According to ML-r²SCAN+rVV10, amorphous C78Se22 at 2.789 g/cm³ (remark: a learned potential made the glass) has a formation energy of 0.46 eV atom⁻¹.
At the ML-r²SCAN+rVV10 level, amorphous As oxynitride with 52% N (remark: a learned potential made the glass) shows a formation energy of -0.69 eV atom⁻¹.
According to ML-r²SCAN+rVV10 with HSE06 band edges, cubic Ir₃Ge₇(110) on a monoclinic magnesium metavanadate (001) substrate (remark: this method failed a lab check) has an electron Schottky barrier of 0.68 eV.
According to ML-r2SCAN, Tm₇Pt₃ intermetallic [P6₃mc] (remark: without LO-TO splitting) has a highest optical phonon frequency at Γ of 159 cm^-1.
According to ML-HSE06, the (100) surface plane of thallium aluminum telluride (TlAlTe₂) [I4/mcm] (from the bulk band edges) has an ionization energy of 5.59 eV.
At the ML-r2SCAN level, Y₃ZrPt₁₂ intermetallic [P4/mmm] shows an estimated band gap E_g of 0.00 eV.
At the ML-HSE06 on a learned potential's paths level, Cu diffusing interstitially in barium zirconium copper telluride (BaZrCuTe₃) [Cmcm] (ion charge: 1, path: the easiest) shows a migration barrier of 0.57 eV.
At the ML model of a dielectric-dependent hybrid with spin–orbit coupling level, the β-Al₀.₇₅In₀.₅Ga₀.₇₅O₃/β-(AlₓGa₁₋ₓ)₂O₃ (x = 0.375) interface, (010) orientation, at the in-plane lattice constant of β-Al₁.₅Ga₀.₅O₃ (remark: this method failed a lab check) shows a hole barrier from β-Al₀.₇₅In₀.₅Ga₀.₇₅O₃ into β-Al₀.₇₅Ga₁.₂₅O₃ of 0.13 eV.
At the ML-r²SCAN+rVV10 with HSE06 band edges level, P63/mmc Er(0001) on Fm-3m SrS(100), fit 2 (remark: this method failed a lab check; 4f levels left out) shows an electron Schottky barrier of 0.16 eV.
At the ML-r²SCAN+rVV10 level, 1L-BiOBr/nickel(100) shows an unrelaxed work of adhesion of 0.70 J m⁻².
At the ML-HSE06 level, Ba₂MgZn₃Ga₄ intermetallic [Pbcn] shows an estimated band gap E_g of 0.00 eV.
At the ML model of the study of a defect (r²SCAN, against HSE06's band edges) level, the O self-interstitial (Oᵢ) in sodium palladium oxide (Na₂Pd₃O₄) [Immm] (remark: further charges may be stable) shows an E_form (mid-gap Fermi level, growth conditions favoring the defect) of 1.35 eV.
At the ML-r²SCAN+rVV10 level, francium rubidium calcium iodide (Fr₃Rb₃CaI₈) [P1] shows an estimated band gap E_g of 4.11 eV.
According to ML-r²SCAN+rVV10, a cubic lanthanum phosphide (100)/hexagonal tantalum disulfide (0001) junction (remark: this method failed a lab check) has a work of separation per unit area of 0.91 J m⁻².
According to ML-r²SCAN+rVV10, amorphous Ge–As–Te–Se (22 at.% Ge, 5 at.% As, 33 at.% Te and 40 at.% Se) (remark: a learned potential made the glass) has a formation energy of -0.06 eV atom⁻¹.
According to ML-r2SCAN, amorphous HfAlSiOx (Hf:Al:Si = 45:41:14) (remark: a learned potential made the glass) has a total dielectric constant (electronic + ionic) of 12.3.
At the ML-r2SCAN level, Sc₄Ga₃Co₇Ni intermetallic [Cmcm] shows a formation energy per atom of -0.35 eV atom⁻¹.
At the ML-r²SCAN+rVV10 level, TaSbSe [Immm] shows an elastic shear modulus of 65 GPa.
At the ML-r²SCAN+rVV10 level, amorphous La-Al-O-N (cation ratio La:Al = 66:34, N/(N+O) = 0.4) (remark: a learned potential made the glass) shows a material density of 5.51 g/cm³.
According to ML-r²SCAN with HSE06 band edges, a hafnium trialuminide/zinc oxide (10-10) Schottky contact (remark: this method failed a lab check) has an electron Schottky barrier of -0.40 eV.
According to ML-r2SCAN, amorphous SiAlOx (Si:Al = 54:46) (remark: a learned potential made the glass) has a formation energy of -2.99 eV atom⁻¹.
According to ML-r2SCAN, gadolinium bismuth oxide (GdBi₃O₆) [Pnna] (at a temperature of 300 K) has an isotopically pure κ_ph of 1.78 W/(m K).
At the ML-r²SCAN+rVV10 level, amorphous Ta59C30Si11 oxide (remark: a learned potential made the glass) shows a formation energy of -2.79 eV atom⁻¹.
According to ML-r²SCAN, quasi-harmonic to first order, Mn₄IrPt₂Ga intermetallic [I-4m2] has a r²SCAN orientation-averaged coefficient of linear thermal expansion at room temperature of 11.2 10⁻⁶/K.
At the ML-r²SCAN+rVV10 level, 1L-ZrS₂/titanium ditelluride shows an unrelaxed work of adhesion of 0.26 J m⁻².
At the ML-r2SCAN level, BaRh3GeB [Cmcm] shows a bulk modulus of 128 GPa.
According to ML-r2SCAN, amorphous Ti52S34P14 oxynitride with 28% N (remark: a learned potential made the glass) has a total dielectric constant (electronic + ionic) of 17.1.
According to ML-r2SCAN, Mg₂Sc₃TiZn₄Ga₂ [I4mm] has an estimated band gap E_g of 0.00 eV.
At the ML-r2SCAN level, the (201) surface of NiCo [Pm-3m] shows a work function of 4.64 eV.
According to ML-HSE06, the (100) surface of SiAg6Ge2Te6S3 [Cmc21] (from the bulk band edges) has an ionization energy of 5.34 eV.
At the ML-r2SCAN level, Al3Mg on amorphous SiO2 (remark: a learned potential made the glass; this method failed a lab check) shows an effective work function of 3.51 eV.
At the ML-r²SCAN+rVV10 with HSE06 band edges level, P63/mmc NbSe2(0001) on Ibam SiS2(010) (remark: this method failed a lab check) shows an electron Schottky barrier of 2.59 eV.